compound; symmetry; functional; unsigned degree of spin polarisation at E_F [%]
hexagonal Co₅B₅Se₉S₆; P6₃/mmc; ML-r2SCAN+rVV10; 3.9
hexagonal Ta₄RuB₃; P-6m2; ML-r2SCAN; 2.9
AlNiIr2C; P2; ML-PBEsol; 6.7
orthorhombic Zn₅Ni₆Mn; Cmmm; ML-r2SCAN; 1.6